Formula & Space group & Case & Method & Remark & Result \\
\hline
NbO on SiGe(001) & - & - & ML-r2SCAN & - & interface energy E$_{int}$ -0.09 J/m^2 \\
Cd$_{11}$Ge$_2$Te$_{11}$(001) surface & Pmm2 & - & ML-r2SCAN+rVV10 & - & ionization potential (IP) 5.02 eV \\
CsKSnS3 & P-1 & Sn vacancy, in the growth that favours it most & ML-r2SCAN+rVV10 with HSE06 band edges & further charges may be stable & formation energy ΔE$_f$ with the Fermi level at the center of the bandgap 1.25 eV \\
SrPbRb$_2$F$_6$ & Pmc2$_1$ & - & ML-r2SCAN+U & - & CBM effective mass 1.14 mₑ \\
IrCuS$_2$ & P2$_1$/m & - & ML-HSE06 & - & estimated E$_g$ 1.79 eV \\
amorphous 71SiO$_2$–29La$_2$O$_3$ (mol%) & - & - & ML-r2SCAN & a learned potential made the glass & estimated E$_{gap}$ (incl. tail states) 4.56 eV \\
LiAs$_2$(110) surface & P2$_1$/c & from the bulk band edges & ML-HSE06 & - & ionization potential (IP) 4.42 eV \\
AlCrRu$_2$ & Fm$\bar{3}$m & - & ML-r2SCAN & - & estimated E$_g$ 0.00 eV \\
RuScSr$_2$O$_6$ & P2$_1$/c & - & ML-r2SCAN & - & estimated E$_g$ 0.86 eV \\
Ge2MoO7 & P1 & (1-10) surface & ML-r2SCAN+U+rVV10 & - & ionization potential (IP) 8.16 eV \\
YLaSb$_2$Se$_6$ & P1 & - & ML-r2SCAN & - & isotopically pure average lattice thermal conductivity at 300 K (r2SCAN, BTE) 0.71 W/m·K \\
Lu3HfSe2 & P-3m1 & (01-11) surface & ML-r2SCAN & - & work function φ 3.16 eV \\
MgSrSi & Pnma & interstitial copper, in the growth environment that most promotes this defect & ML-r2SCAN with HSE06 band edges & further charges may be stable & formation energy ΔE$_f$ with the Fermi level at the center of the bandgap 1.27 eV \\
film of crystalline Ta$_3$MoN$_4$ on a-Al$_2$O$_3$ & - & - & ML-r2SCAN & a learned potential made the glass & unrelaxed work of separation 1.06 J/m^2 \\
CoCd$_3$Te$_8$(01$\bar{1}$2) surface & R$\bar{3}$m & - & ML-RPBE & - & hydrogen adsorption energy calculated with the RPBE functional 0.19 eV \\
Bi4GeSe7 & P-3m1 & - & ML-r2SCAN+rVV10 & without LO-TO splitting & maximum zone-center phonon frequency (no LO-TO splitting) 191 cm-1 \\
PoCuMnS3 & P21/m & - & ML-HSE06 & - & estimated E$_g$ 0.00 eV \\
1L-TiS$_3$ supported on Ru(10$\bar{1}$0) & - & - & ML-r2SCAN+rVV10 with HSE06 band edges & this method failed a lab check & electron Schottky barrier 0.05 eV \\
Al0.125Ga0.875As/Al0.6875Ga0.3125As0.9375P0.0625 on Ge(110) & - & - & ML-HSE06+SOC & this method failed a lab check & E$_c$(Al$_{0.6875}$Ga$_{0.3125}$As$_{0.9375}$P$_{0.0625}$) - E$_c$(Al$_{0.125}$Ga$_{0.875}$As) 0.16 eV \\
CsRbCdSnTe4 & I222 & - & ML-r2SCAN+rVV10 & without LO-TO splitting & maximum zone-center phonon frequency (no LO-TO splitting) 194 cm-1 \\
Rb2ZrTe3 & Cmcm & - & ML-r2SCAN & - & G-modulus 7.4 GPa \\
Na$_9$BMo$_6$O$_{24}$(11$\bar{2}$0) surface & R$\bar{3}$ & - & ML-r2SCAN & - & ionization potential (IP) 6.69 eV \\
GaP$_4$Au$_3$O$_{16}$ & C2/c & - & ML-r2SCAN & - & CBM effective mass 4.5 mₑ \\
Zr$_3$Th$_3$Te$_4$O$_8$ & P$\bar{1}$ & - & ML-r2SCAN & - & hole effective mass 0.52 mₑ \\
LaLuO3/Ba0.5Ca0.5ZrO3 on KNbO3(001) & - & - & an ML model of a dielectric-dependent hybrid+SOC & this method failed a lab check & E$_v$(LaLuO$_3$) - E$_v$(Ba$_{0.5}$Ca$_{0.5}$ZrO$_3$) 0.94 eV \\
Sc$_2$Cu$_2$O$_5$ & I4$_1$/amd & - & ML-HSE06 & - & ε$_∞$ 4.53 \\
BaNaBO$_3$ & P2$_1$/c & - & ML-r2SCAN & - & B$_0$ 67 GPa \\
PdAgZn4 & Fddd & - & ML-r2SCAN & - & estimated E$_g$ 0.00 eV \\
RuNaSiO$_5$ & C2/c & - & ML-r2SCAN & - & estimated E$_g$ 0.86 eV \\
amorphous 79.5SnO$_2$–13.3Al$_2$O$_3$–7.2Nb$_2$O$_5$ (mol%) & - & - & ML-r2SCAN with HSE06's shift & a learned potential made the glass; this method failed a lab check & estimated band gap energy by the Tauc method 3.17 eV \\
Ti2TaSbAs2 & I4/mmm & - & ML-r2SCAN & - & G-modulus 66 GPa \\
Rb$_3$AuO(100)/Te(10$\bar{1}$0) interface & - & - & ML-r2SCAN+rVV10 & this method failed a lab check & work of separation (WoS) 0.86 J/m^2 \\